ML estimates for possibly hypothetical materials (not first-principles results).

an ML model of an optimally tuned hybrid gives Ni$_{2}$C$_{6}$Ta$_{2}$O$_{9}$ (P$\bar{4}$3m) a predicted electronic band gap of 4.19 eV.